A fitted model's guesses for known or invented materials (not simulated directly)

Ge16PF31 (P1, #1)
functional: ML-r2SCAN
average electron effective mass: 3.8 mₑ

Rb3Eu6ZnCuI18 (P21212, #18)
functional: ML-r2SCAN+rVV10
average electron effective mass: 0.78 mₑ

RuNb2O6 (P21, #4)
functional: ML-r2SCAN
average electron effective mass: 2.51 mₑ

YCrF6 (C2/m)
functional: ML-r2SCAN+U
average electron effective mass: 2.63 mₑ

BaGa2I6 (R3, #146)
functional: ML-r2SCAN+rVV10
average electron effective mass: 1.20 mₑ

K6Ba4Sr2Si6O21 (P2/c)
functional: ML-r2SCAN
average electron effective mass: 0.49 mₑ

La2TeO6 (P212121, #19)
functional: ML-r2SCAN
average electron effective mass: 0.79 mₑ

KLuS2 (R-3m, #166)
functional: ML-r2SCAN
average electron effective mass: 0.53 mₑ